Surrogate-model predictions

formula	functional	remark	work of separation [J/m²]
P63/mmc Sr(10-11) on R-3m Cs2O(10-14)	ML-estimated r2SCAN+rVV10	this method failed a lab check: work of separation	0.88
Pm-3m SrTl(111) on Pnnm OsSb2(101)	ML-estimated r2SCAN+rVV10	this method failed a lab check: work of separation	1.87